compound & space group & case & functional & remark & result \\
\hline
SiNiSb2PtRh & P63/mmc, no. 194 & - & ML-DFT (r2SCAN) & - & enthalpy of formation -0.43 eV/atom \\
(100) LiHf2Te4 surface & P2/m, no. 10 & - & ML-r2SCAN+rVV10 & - & workfunction 3.29 eV \\
Cs6K3PrTh & I23, no. 197 & - & ML-DFT (r2SCAN) & 4f levels left out & predicted band gap 0.00 eV \\
tetragonal BaHI(001)/tetragonal Rb2CaH4(001) heterostructure & - & - & ML-r2SCAN+rVV10 with HSE06 band edges & - & valence band offset ΔE_v (positive if lower in Rb2CaH4) -1.07 eV \\
In0.1875Ga0.8125As0.6875Sb0.3125/AlSb heterojunction (substrate: In0.375Al0.625Sb(110)) & - & - & ML-HSE06+SOC & this method failed a lab check & conduction band offset ΔE_c (positive if lower in In0.1875Ga0.8125As0.6875Sb0.3125) 1.55 eV \\
MnPt15In4 & P4/mmm & (101) surface & ML-RPBE & - & DFT-RPBE adsorption energy E_ads of N 0.51 eV \\
H20C19NClO7 & C2/c & - & ML-r2SCAN+rVV10 & - & predicted band gap 2.77 eV \\
K2BaMgSb2 & Pmc21, no. 26 & - & ML-r2SCAN+rVV10 & - & average lattice thermal conductivity κ_L at 300 K without isotope scattering (Boltzmann transport equation, r2SCAN) 1.16 W m⁻¹ K⁻¹ \\